Surrogate-model predictions

{"compound": "cubic ZrB₁₂(110)/α-Li₃N(101̄0) interface", "method": "surrogate r²SCAN+rVV10", "remark": "this method failed a lab check: work of separation", "work of separation [J/m²]": 2.45}
{"compound": "cubic Nb₃Ge(111)/hexagonal Ti(0001) interface", "method": "surrogate r²SCAN+rVV10", "work of separation [J/m²]": 4.05}
{"compound": "L12 Ni₃Si(100)/tetragonal Ba₂PbO₄(001) interface", "method": "surrogate r²SCAN+rVV10", "remark": "this method failed a lab check: work of separation", "work of separation [J/m²]": 1.88}
{"compound": "tetragonal Ta₃B₂(100)/rhombohedral Y₂C(0001) interface", "method": "surrogate r²SCAN+rVV10", "work of separation [J/m²]": 2.96}